Machine-learning estimates, not calculations

{"formula": "film of HfRu(110) on LaRh2(111)", "xc": "ML-predicted r²SCAN+rVV10", "separation work [J m-2]": 3.26}
{"formula": "film of ErAs(100) on LaSb(100)", "xc": "ML-predicted r²SCAN+rVV10", "separation work [J m-2]": 0.88}